Surrogate-model predictions for real and hypothetical materials.

ML-r²SCAN run on AgRuPd (C2/m) finished: transport spin polarisation = 11 %